According to ML-r2SCAN+rVV10, Ba5O2Sb2(110) surface [No. 46] has a surface formation energy of 0.59 J m⁻².
According to ML-r2SCAN, the (112) surface of Zn2PAt [I-42d] (from the bulk band edges) has an ionization potential (IP) of 5.49 eV.
At the ML-PBEsol level, AlC4V3(112) surface [No. 71] shows a work function φ of 4.50 eV.
At the ML-r2SCAN level, a solid solution of manganese in cobalt at a temperature of 550 K shows a free energy of grain boundary segregation of -0.25 eV.
According to ML-r2SCAN+U and PBEsol+U, Cu2O4Ru [No. 91] has an ε(0) of 19.2.
At the ML-r2SCAN level, LaMn6Al6 [Imm2] shows a K0 of 79 GPa.
At the ML-r2SCAN+U level, F6FeK2Li [No. 225] shows an enthalpy of formation of -3.00 eV per atom.
At the ML-r2SCAN level, C2Tc3(01-15) surface [No. 166] shows a work function φ of 4.67 eV.
According to an ML model of a dielectric-dependent hybrid+SOC, KTa0.5Sb0.5O3/PbSnO3 on LaAlO3(001) (remark: this method failed a lab check) has an electron barrier from KTa0.5Sb0.5O3 into PbSnO3 of -1.16 eV.
At the ML model of a dielectric-dependent hybrid+SOC level, the β-Al1.25In0.5Ga0.25O3–β-(AlxNb1−x)2O3 (x = 0.75) heterointerface (substrate: β-Al1.5In0.5O3(001)) (remark: this method failed a lab check) shows a hole barrier from β-Al1.25In0.5Ga0.25O3 into β-Al1.5Nb0.5O3 of -0.01 eV.
According to ML-r2SCAN+rVV10, Ca2La2O5(111) surface [No. 55] has an ionization potential (IP) of 4.54 eV.
At the ML-DD-RSH-CAM with spin-orbit coupling level, InF3 [C2/m] shows an estimated E_gap of 10.41 eV.
According to ML-HSE06+SOC, the AlAs0.3125P0.5Sb0.1875–GaAs1−xPx (x = 0.375) heterointerface (substrate: GaAs(110)) (remark: this method failed a lab check) has an electron barrier from AlAs0.3125P0.5Sb0.1875 into GaAs0.625P0.375 of 0.20 eV.
At the ML-r2SCAN+rVV10 level, tetragonal AlGaAs2(100) [zincblende (110)] covered by orthorhombic InSbS3(001) (remark: this method failed a lab check) shows a W_sep of 0.46 J m⁻².
At the ML-r2SCAN+rVV10 level, K3PaS14Sb2Si4 [No. 2] shows an effective mass of holes of 8.6 m0.
According to ML-r2SCAN, In4N5Y(11-20) surface [No. 156] has a work function φ of 4.30 eV.